{"compound": "tetragonal In4Sb2AsP", "space_group": "P4_12_12", "system": "(104) face, from the bulk band edges", "method": "ML-r²SCAN+rVV10", "E_vac − E_VBM [eV]": 4.90}
{"compound": "rhombohedral Mo3TlFr2F12", "space_group": "R-3m", "system": "(01-12) face, from the bulk band edges", "method": "ML-r²SCAN+U", "E_vac − E_VBM [eV]": 5.13}
{"compound": "LiTlO2", "space_group": "R-3m", "system": "(10-11) surface, from the bulk band edges", "method": "ML-DFT-HSE06", "E_vac − E_VBM [eV]": 6.66}
{"compound": "rhombohedral CdBi2O4", "space_group": "R-3m", "system": "(0001) face, from the bulk band edges", "method": "ML-r²SCAN+rVV10", "E_vac − E_VBM [eV]": 4.84}